Compound & Space group & Functional & Remark & Result \\
\hline
RhPt2Ga3CrHfCa2 & Pm & ML-DFT-r2SCAN & - & N(EF) 0.437 per eV per atom \\
HfMn2S6 & C2/m & ML-r2SCAN+rVV10 & - & predicted dE_g^dir/d ln V 2.41 eV \\
Ba3Si2Al7 & R-3m & ML-DFT-r2SCAN & - & stiffness matrix element C33 104 GPa \\
VCs2Te2Se & P-31m & ML-DFT-r2SCAN & - & r2SCAN band gap without spin-orbit coupling 0.87 eV \\
PtSn2 deposited on BeTe(110) & - & ML-r2SCAN with HSE06 band edges & this method failed a lab check & ΦBp 0.59 eV \\
ZnFe2O10P2 & Fddd & ML-r2SCAN+U & - & net magnetization 0.196 T \\
NaAuMoO4(SO4) & I-4 & ML-DFT-r2SCAN & - & predicted lowest direct bandgap including spin-orbit interaction 2.21 eV \\
BaLi4Se3 & R-3m & ML-r2SCAN+rVV10 & - & electron effective mass mn* (density of states) 1.14 m₀ \\
Ni6CrV2 & C2/m & ML-DFT-r2SCAN & - & mean imaginary part of the interband dielectric function from 800 to 2500 nm 61.5 \\
NiSrAs & P63/mmc & ML-DFT-r2SCAN & - & net magnetic moment μ 0.001 Bohr magnetons per atom \\
Al2ScLa & P4/mmm & ML-DFT-r2SCAN & - & ratio of absorption cross-section to particle volume for a small sphere suspended in water at wavelengths of 700 to 1350 nm 3.50 μm²/μm³ \\
I4/mcm Hf2Si(001) on Pm-3m ZrRu(110), fit 4 & - & ML-r2SCAN+rVV10 & - & minimum atom–atom distance between film and substrate 2.65 Å \\